# Output of a DFT surrogate

ML-r2SCAN shifted to the HSE06 gap predicts that NaCaSb2O6F (Imma) has a threshold energy for direct absorption of 1 per micrometer of 4.07 eV.

ML-r2SCAN+rVV10 shifted to the HSE06 gap gives BaYAgS3 (Cmcm, no. 63) a threshold energy for direct absorption of 1 per micrometer of 3.11 eV.

ML-r2SCAN shifted to the HSE06 gap gives Ca3Sc2Ge6TeO17 (Cm, no. 8) a threshold energy for direct absorption of 1 per micrometer of 4.05 eV.

ML-r2SCAN shifted to the HSE06 gap predicts that Rb2CdPdF6 (Fm-3m, no. 225) has a threshold energy for direct absorption of 1 per micrometer of 3.96 eV.